Estimates from a network trained on simulations for possibly hypothetical materials

[ML-r2SCAN meta-GGA] AgGa6Al2 in P4/nmm: G = 16 GPa
[ML-r2SCAN+U] Tl2Sn2O7 in Fd-3m: G = 73 GPa
[ML-DFT (PBEsol)] AgSn2 in Cmce: G = 19 GPa
[ML-r2SCAN meta-GGA] Li2AuBi in Cmcm: G = 16 GPa
[ML-r2SCAN meta-GGA] FeNiV4 in P-6m2: G = 82 GPa
[ML-r2SCAN meta-GGA] SrZn5 in Cmcm: G = 38 GPa
[ML-r2SCAN meta-GGA] CaCo2SiGe7 in Cmmm: G = 55 GPa
[ML-r2SCAN+U] K4Ni3O8 in C2/m: G = 36 GPa